formula & symmetry & case & functional & formation energy of a close antisite pair [eV] \\
\hline
hexagonal Ga3Hf5S & #193 & Ga/Hf site exchange, charge: 0 & ML-r2SCAN & 3.2 \\
tetragonal Ag2GeMgS4 & #82 & Ag/Mg site exchange, charge: 0 & ML-r2SCAN & 0.4 \\
cubic CoGa & #221 & Ga/Co site exchange, charge: 0 & ML-r2SCAN & 2.4 \\
Lu5Ge3 & P63/mcm & Ge and Lu on each other's sites, charge: 0 & ML-r2SCAN & 5.8 \\
orthorhombic Fe2O7Sr3 & #36 & Sr/Fe site exchange, charge: 0 & ML-r2SCAN+U & 4.1 \\
tetragonal AsCoPt5 & #123 & Co/Pt site exchange, charge: 0 & ML-r2SCAN & 0.5 \\
Sr2CaAl & P4mm & Sr and Al on each other's sites, charge: 0 & ML-r2SCAN & 1.4 \\
Sc3Ni7Cu2 & R-3m & Sc and Ni on each other's sites, charge: 0 & ML-r2SCAN & 1.7 \\
tetragonal Fe2HoSi2 & #139 & Ho/Fe site exchange, charge: 0 & ML-r2SCAN & 3.9 \\
orthorhombic Po3Sb4Te3 & #47 & Po/Sb site exchange, charge: 0 & ML-r2SCAN & 0.0 \\
monoclinic CuSbTe & #8 & Cu/Sb site exchange, charge: 0 & ML-r2SCAN & 1.2 \\
orthorhombic AlFeO6Rh2 & #51 & Rh/Al site exchange, charge: 0 & ML-r2SCAN+U & 0.6 \\
orthorhombic RhSb & #62 & Rh/Sb site exchange, charge: 0 & ML-r2SCAN & 4.2 \\
rhombohedral Cs3PuSe8Y3 & #166 & Y/Cs site exchange, charge: 0 & ML-r2SCAN+rVV10 & 2.5 \\
hexagonal Hg3Ho & #194 & Hg/Ho site exchange, charge: 0 & ML-r2SCAN & 1.7 \\
orthorhombic IrSc3Zr4 & #71 & Ir/Sc site exchange, charge: 0 & ML-r2SCAN & 2.0 \\